Predictions of a model fitted to DFT for materials that may not exist

[ML-DFT (r2SCAN)] InV3O9 in P21, No. 4 (remark: without LO-TO splitting): top optical phonon = 1045 cm⁻¹
[ML-hybrid DFT (HSE06)] K2Li4Y4O9 in C2/m, No. 12 (remark: without LO-TO splitting): top optical phonon = 679 cm⁻¹
[ML-r²SCAN+rVV10] BaAg2GeSeS3 in P1, No. 1 (remark: without LO-TO splitting): top optical phonon = 387 cm⁻¹
[ML-DFT (r2SCAN)] ordered Cd0.5Hg0.5S in Cm, No. 8 (remark: without LO-TO splitting): top optical phonon = 289 cm⁻¹